## Li3LuAt6 (space group P2)
ML-r2SCAN+rVV10 results
CBM effective mass: 1.23 m0

## Nb2CAu (space group Imm2)
ML-HSE results
estimated E_gap: 0.00 eV

## melt-quenched amorphous Se0.92Ge0.05Te0.03
ML-r²SCAN results
remark: a learned potential made the glass
static dielectric constant: 8.7

## 1L-MoTe2/AuIn2 (111)
ML-r2SCAN+rVV10 results
unrelaxed separation energy per unit area: 0.46 J/m2